# Values estimated by a neural network

crystal	theory	remark	estimated Tauc gap energy ET [eV]
S-Sb-In glass (32 at.% Sb and 10 at.% In, balance S)	ML-r2SCAN with HSE06's shift	a learned potential made the glass; this method failed a lab check	1.5